Estimates from a network trained on simulations for real and hypothetical materials (not simulated directly).

When MgO₂ (magnesium peroxide) [C2/c] is calculated with ML-DD-r2SCANH, the estimated bandgap energy is 8.2 eV.
When the In₀.₁₂₅Al₀.₅Ga₀.₃₇₅As–Hg₀.₃₇₅Zn₀.₆₂₅S₀.₅Se₀.₅ heterointerface, coherently strained to (001)-oriented GaAs is calculated with ML-HSE06 with spin–orbit coupling (remark: this method failed a lab check), the conduction band offset ΔEc (positive if lower in In₀.₁₂₅Al₀.₅Ga₀.₃₇₅As) is -1.0 eV.
We ran ML-r2SCAN+rVV10 with HSE06 band edges on WSe₂(0001) with a Na₂S(110) overlayer and found that its valence band offset ΔEv (positive if lower in WSe₂) is -0.5 eV.
When Al-Si-Ba-O-N glass (cation ratio Al:Si:Ba = 63:30:7, N/(N+O) = 0.4) is calculated with ML-r2SCAN+rVV10 (remark: a learned potential made the glass), the elastic modulus (E) is 153 GPa.
When KRbBeSi₂O₆ [Pm] is calculated with ML-DFT (r2SCAN), the hole effective mass mh* is 6 mₑ.
When BeGeAs₂ [Pna2₁] is calculated with ML-r2SCANh, the high-frequency relative permittivity is 11.
We ran ML-DFT (r2SCAN) on La₂Y₃Cu₃Te₉ [R3̄] (remark: without LO-TO splitting) and found that its highest Γ-point phonon frequency is 179 cm-1.
We ran ML-r2SCAN+U on Ba2PtRuO6 [I4/mmm] and found that its intraband plasma frequency is 1.9 eV.
When Lu and In on each other's sites in CeLuScInO6 [Pna21] (charge: 0) is calculated with ML-r2SCAN+U, the close anti-site pair energy is 0.0 eV.
We ran ML-DFT (r2SCAN) on NiSc2O4 [Fd-3m] and found that its average linear thermal expansivity at T = 300 K is 7 10⁻⁶/K.
We ran ML-DFT (r2SCAN) on La₂HfTe₅ [Cmcm] and found that its hole effective mass mh* is 0.5 mₑ.
When amorphous La49Al37W14 oxide is calculated with ML-r2SCAN with HSE06's shift (remark: a learned potential made the glass; this method failed a lab check), the estimated band gap energy by the Tauc method is 4.6 eV.
We ran ML-r2SCAN+rVV10 on InSn₃Sb [Imm2] and found that its intraband plasma frequency is 1.6 eV.
We ran ML-DD-RSH-CAM with spin-orbit coupling on Sc₂SeTeCl₂ [P2/c] and found that its estimated bandgap energy is 2.0 eV.
When an Ag(111)/Y₂O₃(110) (bixbyite structure) stack is calculated with ML-r2SCAN+rVV10 with HSE06 band edges, the electron barrier height is 2.8 eV.
When a film of crystalline AuRu on a-Al₂O₃ is calculated with ML-DFT (r2SCAN) (remark: a learned potential made the glass), the work per unit area to separate the interface without relaxation is 0.9 J m-2.
We ran ML-r2SCAN+rVV10 on a Li(110)/MgB-terminated MgB₂(101̄4) (aluminium diboride structure) stack (remark: this method failed a lab check) and found that its W_sep is 1.7 J m-2.
When Y7Th6Mo7N4 [P-4m2] is calculated with ML-DFT (r2SCAN), the intraband plasma frequency is 2.3 eV.
We ran ML-RPBE on the (331) surface of Mg2HfGa [Fm-3m] and found that its N adsorption energy (RPBE) is -1.9 eV.
We ran ML-DFT (r2SCAN) on LiBS2 [I-42d] and found that its average LTC at 300 K excluding isotope scattering, from r2SCAN Boltzmann transport calculations is 16 W m-1 K-1.
We ran ML-r2SCAN with HSE06 band edges on a fluorine atom occupying an oxygen lattice site (F_O) in Ag₂BiAlO₄ [P3̄m1] (remark: further charges may be stable) and found that its (0/+) CTL above the VBM is 1.8 eV.
We ran ML-r2SCAN+rVV10 with HSE06 band edges on a tellurium antisite on the zinc site (Te_Zn) in SrZnTe₂ [I4̄2d] (remark: further charges may be stable) and found that its (−/0) CTL above the VBM is 1.2 eV.
We ran ML-r2SCAN+rVV10 with HSE06 band edges on F-43m ZnSe(110) on C2/m Ga4GeO8(001) and found that its valence band offset ΔEv (positive if lower in Ga₄GeO₈) is 2.5 eV.
We ran ML-hybrid DFT (HSE06) on FeCoAu₂ [P4/mmm] and found that its estimated bandgap energy is 0.0 eV.
We ran ML-r2SCAN with HSE06 band edges on the Mg₂Y/GaN(101̄0) interface (remark: this method failed a lab check) and found that its electron barrier height is 0.8 eV.
When BaLiCoF₆ [C2/c] is calculated with ML-r2SCAN+U, the formation energy is -3.1 eV atom⁻¹.
When NbFe₄Ir [P3̄] is calculated with ML-DFT (r2SCAN), the intraband plasma frequency is 3.0 eV.
When a film of crystalline W₃TaC₄ on a-Al₂O₃, interfacial oxygen 7 nm⁻² is calculated with ML-DFT (r2SCAN) (remark: a learned potential made the glass), the work per unit area to separate the interface without relaxation is 1.7 J m-2.
We ran ML-DFT (r2SCAN) on PbGe₄Te₄Se [R3m] and found that its conduction-band effective mass is 0.21 mₑ.
When Mg-Si-Ti-O-N glass (cation ratio Mg:Si:Ti = 47:46:7, N/(N+O) = 0.08) is calculated with ML-hybrid DFT (HSE06) (remark: a learned potential made the glass), the estimated electronic band gap taking tail states into account is 4.2 eV.
We ran ML-HSE06 with spin–orbit coupling on the AlAs–AlₓGa₁₋ₓAs (x = 0.375) heterointerface, coherently strained to (001)-oriented Zn₀.₆₂₅Cd₀.₃₇₅Se (remark: this method failed a lab check) and found that its valence band offset ΔEv (positive if lower in Al₀.₃₇₅Ga₀.₆₂₅As) is -0.4 eV.
When the (210) surface of Si₃Lu₄ [Pnna] is calculated with ML-r2SCAN+rVV10, the E_vac − EF is 3.6 eV.